| Compound | Symmetry | Case | Theory | Remark | Result |
|---|---|---|---|---|---|
| Al2PbO5 | Cmcm | - | ML-r²SCAN+rVV10 | - | bulk modulus 167 GPa |
| HgTi8Ge7F48 | Fm-3m | - | ML-PBE0 | - | estimated bandgap energy 4.7 eV |
| amorphous Se75Ge14Sb11 | - | - | an ML model of a learned potential | - | density ρ 4.4 g/cm^3 |
| Sr3Mg2Cu2Sb4 | P-3m1 | (10-11) face, from the bulk band edges | ML-hybrid DFT (HSE06) | - | ionization energy 3.3 eV |
| K2LiBO3 | C2 | beryllium incorporated on the boron sublattice (BeB) | ML-r²SCAN with HSE06 band edges | further charges may be stable | (0/−) charge transition level above the VBM 2.2 eV |
| Sr3MgGa | Cmcm | - | ML-DFT (r2SCAN) | - | room-temperature resistivity 55 μΩ·cm |
| Ba2AlSe3 | R-3c | Ba migration by the interstitial mechanism, charge: 1, path: the easiest | ML-HSE06 on a learned potential's paths | - | activation barrier for hopping 0.6 eV |
| Ca6AlBi7O18 | P2_1/c | - | ML-DFT (r2SCAN) | without LO-TO splitting | highest phonon wavenumber at q = 0 (without LO–TO splitting) 694 cm⁻¹ |
| bismuth selenide | Pnma | fluorine incorporated on the selenium sublattice (FSe) | ML-hybrid DFT (HSE06) | further charges may be stable | (+/0) charge transition level above the VBM 1.5 eV |
| CuZn2AlS4 | Pmn2_1 | - | ML-DFT (r2SCAN) | - | average electron effective mass 0.23 m_e |
| ZnTiO3 | R3c | (11-20) surface | ML-DFT (r2SCAN) | - | ionization energy 7.0 eV |
| HfTa2C | Cmmm | (1 2 0) face | ML-DFT (r2SCAN) | - | WF 4.2 eV |